# Estimates from a network trained on simulations for materials that may not exist (not first-principles results)

crystal & symmetry & case & functional & energy to exchange two nearby atoms [eV] \\
\hline
Hg3SrSi4O12 & I4mm & Hg and Sr on each other's sites, charge: 0 & ML-r²SCAN & 1.47 \\